Estimates, from a fitted model

In what follows, the ML-estimated lattice thermal conductivity κ_L of Mg2B is taken as 4.86 W/(m K).
Summary
rhombohedral Ag1.8Se0.8S0.2 [R-3m, no. 166]
ML-estimated energy of formation: -0.13 eV atom⁻¹
For the model, Mg0.982Zn0.018O2H2 gets an ML-estimated stiffness coefficient C33 of 45.0 GPa.
Yes — the room-temperature ML-estimated band gap of Tl0.9In0.92Sn0.08Se2 is 1.58 eV.